Surrogate-model predictions

alpha-alumina, beryllium–zinc defect pair (Be_Al–Zn_Al) by ML-predicted HSE06 -> binding energy E_b for neutral defects (energy cost of separating the pair) 0.56 eV
A-type lanthanum oxide, sodium–vacancy defect pair (Na_La–V_O) by ML-predicted HSE06 -> binding energy E_b for (Na_La–V_O) (q = -4) formed from Na_La (q = -2) + V_O (q = -2) (energy cost of separating the pair) -0.41 eV